However they are worded, all statements below give machine-learned estimates of the named method's results, not calculations or measurements. Some random noise has been added.

If you need the segregation energy (best interface site versus semiconductor bulk, negative values favour pile-up) for the Mn_i defect at the interface of Si(110) with an overlayer of Mo$_{3}$Si (A15) (remark: an idealized interface), ML-estimated DFT (r2SCAN) gives -3.51 eV.
For Cl on As's site next to O on As's site in zinc-blende AlAs (F-43m), ML-estimated hybrid DFT (HSE06) gives the binding energy (positive if they attract) (between neutral defects) as 1.07 eV.
Within the ML-estimated r²SCAN+rVV10 approximation, the relaxed work of separation (cost per unit area of detaching the film, with the impurity on the more favourable face) for the La(111)/B-terminated ZrB$_{2}$(0001) interface with 5.1 atoms/nm² of F (remark: this method has passed no lab check, and failed one on pairs that react) takes the value about 4.3 J m-2.
Q: What is the ML-estimated r²SCAN+rVV10 interfacial work of separation (both surfaces relaxed, impurity retained by the one that binds it more strongly) for a film of In(101) on ScPO$_{4}$(100) with 7.9e14 atoms/cm² of C at the interface (remark: this method failed a lab check: a work of adhesion's change between two substrates)? A: about 0.1 J m-2.
For the segregation energy of the ZrGe$_{2}$ (C49)/Si(001) interface with Mg occupying one Si site (remark: an idealized interface), ML-estimated DFT (r2SCAN) yields -2.7 eV.
Estimated energy of segregation (dopant at the optimal interface site minus dopant in the semiconductor) for interstitial Al at the alpha-FeSi$_{2}$ (tetragonal)/SiGe(001) interface (remark: an idealized interface) (ML-estimated DFT (r2SCAN)): -3.2 eV.
At the ML-estimated hybrid DFT (HSE06) level, the pairing energy (positive = bound) for neutral defects for an O vacancy neighboring the Au interstitial (V_O–Au_i) in baddeleyite (ZrO2) is 5.67 eV.
Note on Sn(100) in contact with C49-structured TiSi$_{2}$(010) across an interface containing B at 0.25 monolayer coverage (remark: not checked against measurements): relaxed work of separation with ML-estimated DFT (r2SCAN) is about 1.2 J m-2.
With ML-estimated DFT (r2SCAN), the interfacial dopant segregation energy for Sb occupying one Si site at the interface that SiGe(001) forms with Sc$_{5}$Si$_{3}$ (Mn5Si3 type) (remark: an idealized interface) is about -1.0 eV.
In the case of In on a host lattice site at the plane of contact between a-Si$_{0.6}$Ca$_{0.4}$O$_{1.16}$N$_{0.29}$ and SiGe(001) (remark: an idealized interface; a learned potential made the glass), the segregation energy (minimum dopant energy over interface sites minus its energy within the semiconductor) from ML-estimated DFT (r2SCAN) is about 0.2 eV.
Note that the ML-estimated r²SCAN+rVV10 work of separation (relaxed separated slabs minus the joined interface, per unit area, with the impurity on its preferred side) for the Au(111)/MoN-terminated MoN(11$\bar{2}$0) interface with Mg impurities at 7.2e14 cm⁻² (remark: this method has passed no lab check, and failed one on pairs that react) is 3.1 J m-2.
For the relaxed work of separation (cost per unit area of detaching the film, with the impurity on the more favourable face) for the interface between Pd(111) and MoC(10$\bar{1}$0) containing 0.50 ML of F (remark: this method has passed no lab check, and failed one on pairs that react), the ML-estimated r²SCAN+rVV10 value is about 1.2 J m-2.
